Estimates, from a fitted model

ML-estimated linear thermal expansion coefficient [10⁻⁶/K]:
NiCoTa2O7 is 8.1
FeNi2Ru is 10.7
Fe2.01SiO3.77F2.23H0.43 is 8.7
Mn(PO2)2 is 9.8
cubic Ru1.36Rh0.64 [Pm-3m] is 7.3
TeMoO4 is 13.9
cubic ZnSiRh3 [Pm-3m] is 10.4
In4Ti3O12 is 10.0
CsAg6S4 is 27.1
CoGeMgO4 is 9.0
trigonal Sr(CsO)2 [P-3m1] is 22.1
Zn0.11Co0.89O is 12.9
Y2GeO4 is 8.2
ErCo0.0192Ni0.9408Sb is 11.7
Sr(RuO2)2 is 9.0
Sb2RuO7 is 4.8
Mg6PbS10 is 12.0
Ti6Ni3Ag2S18 is 14.5
LaBe3As3 is 11.3
NbVO5 is 4.0
Cr5GeB2 [I4/mcm] is 10.3
tetragonal Na3TaS4 (sodium tetrathiotantalate) [P-421c] is 32.6
Pr2Nb6NiMoO21 is 6.7
Al(NiB)2 is 10.6
Cs2SeSb is 32.6
SrCdP2O7 is 10.3
Al1.044Zn0.7684Be0.1356Pt0.048 is 18.0
Hf5Al6 is 10.2
orthorhombic Mg0.92Zn0.08SiN2 [Pna21] is 4.3